Neural-network predictions (not calculations):

Formula; Theory; Remark; ΔVt [V]
amorphous SiO2–HfO2 dielectric stack incorporating a layer of Cs–W–O with cation fractions of 50% Cs and 50% W; ML-DFT (r2SCAN); "a learned potential made the glass; this method failed a lab check; the HfO2 is largely crystalline"; -1.230
a-SiO2/HgO_x/a-HfO2 (3.6×10¹⁴ Hg atoms/cm² in the interlayer); ML-DFT (r2SCAN); "a learned potential made the glass; this method failed a lab check; the HfO2 is largely crystalline"; -0.661
amorphous SiO2–HfO2 dielectric stack incorporating a layer of Al–Sr–O with cation fractions of 75% Al and 25% Sr; ML-DFT (r2SCAN); "a learned potential made the glass; this method failed a lab check; the HfO2 is largely crystalline"; -0.286
amorphous SiO2–HfO2 dielectric stack incorporating a layer of Rb–Sr–O with cation fractions of 75% Rb and 25% Sr; ML-DFT (r2SCAN); "a learned potential made the glass; this method failed a lab check; the HfO2 is largely crystalline"; -2.014
amorphous SiO2–HfO2 dielectric stack incorporating a layer of Sr–Ce–O with cation fractions of 75% Sr and 25% Ce; ML-DFT (r2SCAN); "a learned potential made the glass; this method failed a lab check; the HfO2 is largely crystalline"; -0.912
amorphous SiO2–HfO2 dielectric stack incorporating a layer of Bi–Ho–O with cation fractions of 75% Bi and 25% Ho; ML-DFT (r2SCAN); "a learned potential made the glass; this method failed a lab check; the HfO2 is largely crystalline"; -0.638
amorphous SiO2/HfO2 with an oxide layer of 75% Gd and 25% B; ML-DFT (r2SCAN); "a learned potential made the glass; this method failed a lab check; the HfO2 is largely crystalline"; -0.365
amorphous SiO2–HfO2 dielectric stack incorporating a layer of V–Ra–O with cation fractions of 50% V and 50% Ra; ML-DFT (r2SCAN); "a learned potential made the glass; this method failed a lab check; the HfO2 is largely crystalline"; -0.778
amorphous SiO2/HfO2 with a dipole layer of B oxide; ML-DFT (r2SCAN); "a learned potential made the glass; this method failed a lab check; the HfO2 is largely crystalline"; -0.140
amorphous SiO2/HfO2 with an oxide layer of 75% Ho and 25% Y; ML-DFT (r2SCAN); "a learned potential made the glass; this method failed a lab check; the HfO2 is largely crystalline"; -0.352
amorphous SiO2–HfO2 dielectric stack incorporating a layer of Al–Pr–O with cation fractions of 75% Al and 25% Pr; ML-DFT (r2SCAN); "a learned potential made the glass; this method failed a lab check; the HfO2 is largely crystalline"; -0.139
amorphous SiO2/HfO2 with an oxide layer of 75% Sc and 25% Lu; ML-DFT (r2SCAN); "a learned potential made the glass; this method failed a lab check; the HfO2 is largely crystalline"; -0.145
amorphous SiO2–HfO2 dielectric stack incorporating a layer of Ce–V–O with cation fractions of 50% Ce and 50% V; ML-DFT (r2SCAN); "a learned potential made the glass; this method failed a lab check; the HfO2 is largely crystalline"; -0.439
amorphous SiO2–HfO2 dielectric stack incorporating a layer of Ag–Zr–O with cation fractions of 75% Ag and 25% Zr; ML-DFT (r2SCAN); "a learned potential made the glass; this method failed a lab check; the HfO2 is largely crystalline"; -0.843
amorphous SiO2–HfO2 dielectric stack incorporating a layer of Pb–Eu–O with cation fractions of 75% Pb and 25% Eu; ML-DFT (r2SCAN); "a learned potential made the glass; this method failed a lab check; the HfO2 is largely crystalline"; -0.800
amorphous SiO2–HfO2 dielectric stack incorporating a layer of W–P–O with cation fractions of 75% W and 25% P; ML-DFT (r2SCAN); "a learned potential made the glass; this method failed a lab check; the HfO2 is largely crystalline"; -0.269
amorphous SiO2–HfO2 dielectric stack incorporating a layer of Po–Ti–O with cation fractions of 75% Po and 25% Ti; ML-DFT (r2SCAN); "a learned potential made the glass; this method failed a lab check; the HfO2 is largely crystalline"; -0.826
amorphous SiO2/HfO2 with an oxide layer of V; ML-DFT (r2SCAN); "a learned potential made the glass; this method failed a lab check; the HfO2 is largely crystalline"; -0.233
amorphous SiO2–HfO2 dielectric stack incorporating a layer of U–Sm–O with cation fractions of 75% U and 25% Sm; ML-DFT (r2SCAN); "a learned potential made the glass; this method failed a lab check; the HfO2 is largely crystalline"; -0.217
amorphous SiO2–HfO2 dielectric stack incorporating a layer of Dy–Lu–O with cation fractions of 75% Dy and 25% Lu; ML-DFT (r2SCAN); "a learned potential made the glass; this method failed a lab check; the HfO2 is largely crystalline"; -0.346
amorphous SiO2/HfO2 with a dipole layer of Nd oxide; ML-DFT (r2SCAN); "a learned potential made the glass; this method failed a lab check; the HfO2 is largely crystalline"; -0.574
amorphous SiO2/HfO2 with an oxide layer of 50% Ag and 50% Al; ML-DFT (r2SCAN); "a learned potential made the glass; this method failed a lab check; the HfO2 is largely crystalline"; -0.634
amorphous SiO2–HfO2 dielectric stack incorporating a layer of Th–Mo–O with cation fractions of 75% Th and 25% Mo; ML-DFT (r2SCAN); "a learned potential made the glass; this method failed a lab check; the HfO2 is largely crystalline"; -0.314
amorphous SiO2/HfO2 with an oxide layer of 75% C and 25% Ti; ML-DFT (r2SCAN); "a learned potential made the glass; this method failed a lab check; the HfO2 is largely crystalline"; -0.407